ML-HSE06 predicts that N_O in zinc-blende HgO (remark: further charges may be stable) has a (0/1-) defect level above the top of the valence band of 0.63 eV.